Surrogate-model predictions

## ZnO [P63mc], Ti migration by the interstitial mechanism, wurtzite, charge +3
estimated r2SCAN results
migration barrier: 1.18 eV

## La2O3 [P-3m1], Si atom at an interstitial site in the +2 charge state, hexagonal
ML-r2SCAN results
migration barrier: 1.62 eV

## bixbyite In2O3, Nb_i carrying total charge +5
ML-r2SCAN results
migration enthalpy: 1.62 eV

## SiC [P63mc], interstitial Cr atom in charge state +2, 4H
ML-estimated r2SCAN results
energy barrier for diffusion (excluding formation): 3.1 eV

## AlN [P63mc], 0 state of Ar_i, wurtzite
surrogate r2SCAN results
migration enthalpy: 1.14 eV

## HfSiO4, +3 state of Lu(i), zircon-type
ML-predicted HSE06 results
migration energy: 1.36 eV

## TaC [Fm-3m], molybdenum hopping via vacancies, rock-salt, on Ta's site, paired with a vacancy of Ta
estimated r2SCAN results
hopping barrier for long-range diffusion: 4.97 eV

## ZrO2, K on interstitial sites carrying total charge +1, tetragonal
ML-predicted r2SCAN results
long-range migration barrier: 1.49 eV